BaZnB2O5 (space group #5) by ML-HSE => optical dielectric constant 2.78
BaSiP2 (space group #122), 300 K by ML-r2SCAN+rVV10 => isotopically pure lattice thermal conductivity 2.87 W/(m·K)
Cl in hcp Co at 900 K by ML-r²SCAN => Gibbs free energy of grain boundary segregation -1.08 eV
fcc Au, isolated Si solute atom by ML-r²SCAN => solution energy relative to the elemental solute 0.98 eV
a-Zr0.61Si0.25Ta0.14O2.07 by ML-r²SCAN (remark: a learned potential made the glass) => static relative permittivity 16.2
Mn3Fe on amorphous ZrO2 by ML-r²SCAN (remark: a learned potential made the glass) => rigid work of separation 2.87 J/m^2
a-Zn0.52Hf0.48O1.48 by ML-r2SCAN+rVV10 (remark: a learned potential made the glass) => density 7.84 g cm⁻³
InCuSi2Pd2 (space group #194) by ML-r²SCAN => shear modulus 37.7 GPa
La0.5Y0.5Al0.75In0.25O3/LaIn0.5Sc0.5O3 heterojunction grown on NaNbO3(001) by an ML model of a dielectric-dependent hybrid + spin-orbit coupling (remark: this method failed a lab check) => valence band lineup (first layer measured from the second layer) -0.32 eV
AgCd2GaSe2Te2 (space group #8) by ML-r2SCAN+rVV10 => isotopically pure average lattice thermal conductivity at 300 K (r2SCAN, BTE) 0.90 W/(m·K)
NiSnSe4 (space group C2/m) by ML-r2SCAN+rVV10 => formation energy from the elements -0.33 eV atom⁻¹
K3GeTe3 (11-1) surface (space group #15), from the bulk band edges by ML-HSE => ionization potential (IP) 4.16 eV
Ti4P3 on top of ZnO (000-1) by ML-r²SCAN => interfacial energy γ -2.10 J/m^2
a-Tb0.8Lu0.2O1.5/1L WS2 interface by ML-r2SCAN with hybrid band edges (remark: a learned potential made the glass; this method failed a lab check; 4f levels left out) => conduction band lineup (insulator measured from the semiconductor) 2.99 eV
RbAgZrSeO2 (space group #7) by ML-r2SCAN+rVV10 => CBM effective mass 0.64 mₑ
CaPd6Cu6 (space group Immm), (123) surface by ML-r²SCAN => workfunction 4.42 eV